Machine-learning estimates, not calculations

According to estimated r2SCAN, V$_{\mathrm{C}}$-mediated Ni$_{\mathrm{C}}$ diffusion in SiC [P6$_3$mc] (4H, 1+ charge state) has a migration barrier of 4.47 eV.